## amorphous Sc23.1Zr9.1Al3.8Ti1.9O62.2
ML-r2SCAN results
remark: a learned potential made the glass
ε_s: 20.5

## amorphous Hf26.3Zr5.9Al5.1Si2O30.4N30.4
ML-r2SCAN results
remark: a learned potential made the glass
ε_s: 22.9